Neural-network predictions for possibly hypothetical materials (not first-principles results):

Task: estimate the ML-r2SCAN meta-GGA result for SnMg2SiAs4 (I-42m, no. 121).
Answer: frequency of the highest longitudinal optical (LO) mode at the Γ point 398 cm⁻¹

Q: What does ML-r2SCAN+U+rVV10 give for CoFe2F8 (C2/m)?
A: The frequency of the highest longitudinal optical (LO) mode at the Γ point is 664 cm⁻¹.

Q: What does ML-r2SCAN+U give for BiCr3B4O12 (R32, no. 155)?
A: The frequency of the highest longitudinal optical (LO) mode at the Γ point is 1395 cm⁻¹.

Q: What does ML-r2SCAN+rVV10 give for Rb2GeAs3Se2 (C2/m, no. 12)?
A: The frequency of the highest longitudinal optical (LO) mode at the Γ point is 304 cm⁻¹.

Q: What does ML-r2SCAN meta-GGA give for Sn3As4 (P-43m, no. 215)?
A: The frequency of the highest longitudinal optical (LO) mode at the Γ point is 232 cm⁻¹.

Task: estimate the ML-r2SCAN meta-GGA result for Ra2B2O5 (P21/c, no. 14).
Answer: frequency of the highest longitudinal optical (LO) mode at the Γ point 1464 cm⁻¹

Task: estimate the ML-r2SCAN meta-GGA result for KTa3O8 (Cmcm).
Answer: frequency of the highest longitudinal optical (LO) mode at the Γ point 1017 cm⁻¹

Task: estimate the ML-r2SCAN+U result for V2CaO5 (Cmc21, no. 36).
Answer: frequency of the highest longitudinal optical (LO) mode at the Γ point 1036 cm⁻¹

Task: estimate the ML-r2SCAN meta-GGA result for KSbCl4 (Cm, no. 8).
Answer: frequency of the highest longitudinal optical (LO) mode at the Γ point 311 cm⁻¹

Q: What does ML-r2SCAN meta-GGA give for RbLiYF5 (P21/c)?
A: The frequency of the highest longitudinal optical (LO) mode at the Γ point is 561 cm⁻¹.

Q: What does ML-r2SCAN meta-GGA give for Al5Dy3O12 garnet?
A: The frequency of the highest longitudinal optical (LO) mode at the Γ point is 853 cm⁻¹.

Q: What does ML-r2SCAN meta-GGA give for Bi2CaS4 (Fd-3m)?
A: The frequency of the highest longitudinal optical (LO) mode at the Γ point is 297 cm⁻¹.

Task: estimate the ML-r2SCAN+rVV10 result for Si12H16CoN2O8 (Pnma, no. 62).
Answer: frequency of the highest longitudinal optical (LO) mode at the Γ point 2918 cm⁻¹

Task: estimate the ML-r2SCAN meta-GGA result for Cu7Nb8H6Se6O46 (P21/c, no. 14).
Answer: frequency of the highest longitudinal optical (LO) mode at the Γ point 3336 cm⁻¹

Q: What does ML-r2SCAN meta-GGA give for CoZr3LiN5 (F-43m, no. 216)?
A: The frequency of the highest longitudinal optical (LO) mode at the Γ point is 685 cm⁻¹.

Q: What does ML-r2SCAN+rVV10 give for ordered PbSe1.5S0.5 (Pm, no. 6)?
A: The frequency of the highest longitudinal optical (LO) mode at the Γ point is 338 cm⁻¹.

Task: estimate the ML-r2SCAN meta-GGA result for Pt5Na6K4Se15 (I4/m, no. 87).
Answer: frequency of the highest longitudinal optical (LO) mode at the Γ point 239 cm⁻¹

Task: estimate the ML-r2SCAN+rVV10 result for HgTa6Na2Rb3O18 (P1, no. 1).
Answer: frequency of the highest longitudinal optical (LO) mode at the Γ point 928 cm⁻¹

Q: What does ML-r2SCAN meta-GGA give for LaBaLiTeO6 (F-43m, no. 216)?
A: The frequency of the highest longitudinal optical (LO) mode at the Γ point is 730 cm⁻¹.

Q: What does ML-r2SCAN meta-GGA give for Ca2Sb6O11 (P1, no. 1)?
A: The frequency of the highest longitudinal optical (LO) mode at the Γ point is 755 cm⁻¹.

Task: estimate the ML-r2SCAN+rVV10 result for Al2AgLiTe4 (I-4, no. 82).
Answer: frequency of the highest longitudinal optical (LO) mode at the Γ point 355 cm⁻¹

Q: What does ML-r2SCAN meta-GGA give for CrCoSbO6 (P42nm, no. 102)?
A: The frequency of the highest longitudinal optical (LO) mode at the Γ point is 776 cm⁻¹.

Q: What does ML-r2SCAN meta-GGA give for Nb2AgF12 (P-1, no. 2)?
A: The frequency of the highest longitudinal optical (LO) mode at the Γ point is 746 cm⁻¹.

Q: What does ML-r2SCAN+U give for Cu2YKCs3C6O14 (P-1, no. 2)?
A: The frequency of the highest longitudinal optical (LO) mode at the Γ point is 1734 cm⁻¹.

Q: What does ML-r2SCAN meta-GGA give for Ag2NaP3O6 (R-3, no. 148)?
A: The frequency of the highest longitudinal optical (LO) mode at the Γ point is 1133 cm⁻¹.

Q: What does ML-r2SCAN meta-GGA give for K2La2O2SeS (P4mm, no. 99)?
A: The frequency of the highest longitudinal optical (LO) mode at the Γ point is 504 cm⁻¹.

Task: estimate the ML-r2SCAN+rVV10 result for RbMgAuSeS9 (Cmme).
Answer: frequency of the highest longitudinal optical (LO) mode at the Γ point 485 cm⁻¹

Task: estimate the ML-r2SCAN meta-GGA result for VCuCa2O6 (I4/m, no. 87).
Answer: frequency of the highest longitudinal optical (LO) mode at the Γ point 793 cm⁻¹

Q: What does ML-r2SCAN+U give for Co3Ba2O8 (P-1, no. 2)?
A: The frequency of the highest longitudinal optical (LO) mode at the Γ point is 709 cm⁻¹.

Task: estimate the ML-r2SCAN meta-GGA result for GaRhS2 (Cc, no. 9).
Answer: frequency of the highest longitudinal optical (LO) mode at the Γ point 405 cm⁻¹

Q: What does ML-r2SCAN meta-GGA give for GaZr3Li2F17 (C2/c, no. 15)?
A: The frequency of the highest longitudinal optical (LO) mode at the Γ point is 682 cm⁻¹.

Q: What does ML-r2SCAN meta-GGA give for HoDyTe2O7 (C2/c, no. 15)?
A: The frequency of the highest longitudinal optical (LO) mode at the Γ point is 804 cm⁻¹.